Values estimated by a neural network:

According to ML-r2SCAN+rVV10 with HSE06 band edges, the Zr_{Sc} defect in Na2Sc2ZrS6 (sodium scandium zirconium sulfide) [C2/m, No. 12] (in the growth that favours it most) (remark: further charges may be stable) has a formation energy with Fermi level at valence band top (charge -1) of 2.85 eV.
At the ML-r2SCAN with HSE06 band edges level, the H_{i} defect in ordered In0.5Ga0.5N [I-42d, No. 122] (in the growth that favours it most) (remark: further charges may be stable) shows a formation energy with Fermi level at valence band top (charge -1) of 4.22 eV.
At the ML-r2SCAN with HSE06 band edges level, the V_{Ag} defect in ordered AgSn0.5Ge0.5Se2 [Pmn2_1, No. 31] (in the growth that favours it most) (remark: further charges may be stable) shows a formation energy with Fermi level at valence band top (charge -1) of 0.80 eV.
At the ML-r2SCAN+rVV10 with HSE06 band edges level, the V_{Al} defect in ordered KGa0.5Al0.5Se2 [I-4, No. 82] (in the growth that favours it most) (remark: further charges may be stable) shows a formation energy with Fermi level at valence band top (charge -1) of 2.93 eV.
According to ML-r2SCAN with HSE06 band edges, the H_{i} defect in Mg2InPN4 [Pmn2_1, No. 31] (in the growth that favours it most) (remark: further charges may be stable) has a formation energy with Fermi level at valence band top (charge -1) of 5.09 eV.
According to ML-r2SCAN with HSE06 band edges, interstitial H in AlN [P42/mnm] (in the growth that favours it most) (remark: further charges may be stable) has a formation energy with Fermi level at valence band top (charge -1) of 6.02 eV.
According to ML-r2SCAN+rVV10 with HSE06 band edges, the V_{Te} defect in ordered Zn0.25Cd0.75Te [P-43m, No. 215] (in the growth that favours it most) (remark: further charges may be stable) has a formation energy with Fermi level at valence band top (charge -1) of 3.41 eV.
At the ML-r2SCAN with HSE06 band edges level, the N_{P} defect in ZnSiP2 [I-42d, No. 122] (in the growth that favours it most) (remark: further charges may be stable) shows a formation energy with Fermi level at valence band top (charge -1) of 3.96 eV.
At the ML-r2SCAN with HSE06 band edges level, the H_{i} defect in ordered CuAlSe1.5S0.5 [C2, No. 5] (in the growth that favours it most) (remark: further charges may be stable) shows a formation energy with Fermi level at valence band top (charge -1) of 2.97 eV.
According to ML-r2SCAN+rVV10 with HSE06 band edges, the Si_{B} defect in K3BAs2 [C2/c, No. 15] (in the growth that favours it most) (remark: further charges may be stable) has a formation energy with Fermi level at valence band top (charge -1) of 2.77 eV.
According to ML-r2SCAN with HSE06 band edges, the F_{Se} defect in ordered AgIn0.5Ga0.5Se2 [I-4, No. 82] (in the growth that favours it most) (remark: further charges may be stable) has a formation energy with Fermi level at valence band top (charge -1) of 2.72 eV.
At the ML-r2SCAN with HSE06 band edges level, the N_{O} defect in Ba2SrO3 (barium strontium oxide) [Immm, No. 71] (in the growth that favours it most) (remark: further charges may be stable) shows a formation energy with Fermi level at valence band top (charge -1) of 3.37 eV.
According to ML-r2SCAN with HSE06 band edges, interstitial C in CaB2C2 [I4/mcm] (in the growth that favours it most) (remark: further charges may be stable) has a formation energy with Fermi level at valence band top (charge -1) of 5.03 eV.
According to ML-r2SCAN+rVV10 with HSE06 band edges, the Se_{P} defect in Ba3SnP3 (barium tin phosphide) [P2_1/c, No. 14] (in the growth that favours it most) (remark: further charges may be stable) has a formation energy with Fermi level at valence band top (charge -1) of 2.28 eV.
At the ML-r2SCAN+rVV10 with HSE06 band edges level, S vacancy in HfSeS [P63mc] (in the growth that favours it most) (remark: further charges may be stable) shows a formation energy with Fermi level at valence band top (charge -1) of 3.80 eV.
At the ML-r2SCAN with HSE06 band edges level, the H_{i} defect in Zn2VN3 (zinc vanadium nitride) [Cmc2_1, No. 36] (in the growth that favours it most) (remark: further charges may be stable) shows a formation energy with Fermi level at valence band top (charge -1) of 4.43 eV.
According to ML-r2SCAN with HSE06 band edges, interstitial H in TmPtSb [F-43m] (in the growth that favours it most) (remark: further charges may be stable) has a formation energy with Fermi level at valence band top (charge -1) of 2.02 eV.
At the ML-r2SCAN with HSE06 band edges level, S on Sr's site in SrS [P63mc] (in the growth that favours it most) (remark: further charges may be stable) shows a formation energy with Fermi level at valence band top (charge -1) of 4.24 eV.
According to ML-r2SCAN with HSE06 band edges, the H_{i} defect in AgMg2InS4 (silver magnesium indium sulfide) [I-42m, No. 121] (in the growth that favours it most) (remark: further charges may be stable) has a formation energy with Fermi level at valence band top (charge -1) of 4.20 eV.
According to ML-r2SCAN with HSE06 band edges, F on O's site in ErAsO4 [I41/amd] (in the growth that favours it most) (remark: further charges may be stable) has a formation energy with Fermi level at valence band top (charge -1) of 5.38 eV.
According to ML-r2SCAN+rVV10 with HSE06 band edges, the Ag_{Cd} defect in Ag2CdSiSe4 [I-42m, No. 121] (in the growth that favours it most) (remark: further charges may be stable) has a formation energy with Fermi level at valence band top (charge -1) of 0.72 eV.
According to ML-r2SCAN with HSE06 band edges, the Bi_{Ta} defect in SrBi2Ta2O9 (strontium bismuth tantalum oxide) [Cmc2_1, No. 36] (in the growth that favours it most) (remark: further charges may be stable) has a formation energy with Fermi level at valence band top (charge -1) of 3.48 eV.
At the ML-r2SCAN with HSE06 band edges level, the C_{O} defect in LuTaO4 (lutetium tantalum oxide) [P2/c, No. 13] (in the growth that favours it most) (remark: further charges may be stable) shows a formation energy with Fermi level at valence band top (charge -1) of 7.10 eV.
According to ML-r2SCAN+rVV10 with HSE06 band edges, O on S's site in Ra2OS [P4/nmm] (in the growth that favours it most) (remark: further charges may be stable) has a formation energy with Fermi level at valence band top (charge -1) of 4.12 eV.